Predictions of a model fitted to DFT for materials that may not exist (not simulated directly):

With ML-r²SCAN, we obtain for Ta3Ti on a-Al2O3, with 4.5 interfacial O atoms per nm² (remark: a learned potential made the glass) a work of separation W_sep without relaxation of 2.5 J/m2.
Calculations on WCa3Si4 in Pmm2 with ML-PBEsol yield an electron-phonon resistivity at 300 K of 50 micro-ohm cm.
Calculations on RbSrRu3CoAs4 in No. 25 with ML-r²SCAN yield a B_0 of 54 GPa.
Calculations on CoGeMoSe6 in No. 62 with ML-r2SCAN+rVV10 yield a B_0 of 40 GPa.